ordered Mg₀.₅Cd₀.₅SnP₂ (I-4), La in an interstitial position (Laᵢ) by an ML model of the study of a defect (r2SCAN, against HSE06's band edges) (remark: further charges may be stable) -> E_f(defect) at E_F = (E_V + E_C)/2 for the most favorable chemical potentials 3.40 eV
molybdenum (Im-3m), dilute Sr dopant by ML-r²SCAN -> solution energy referenced to the solute's elemental chemical potential 4.84 eV
In₀.₈₁₂₅Ga₀.₁₈₇₅As₀.₈₇₅Sb₀.₁₂₅–InₓAl₁₋ₓAs (x = 0.375) heterointerface grown on InP(001) by ML-HSE06 + spin-orbit coupling (remark: this method failed a lab check) -> barrier height for holes going from In₀.₈₁₂₅Ga₀.₁₈₇₅As₀.₈₇₅Sb₀.₁₂₅ to In₀.₃₇₅Al₀.₆₂₅As 0.55 eV
BaZn2Si2O7 (Cmcm), K on Ba's site by ML-DD-RSH-CAM (remark: further charges may be stable) -> charge-state transition level (1+/0) referenced to the VBM 0.66 eV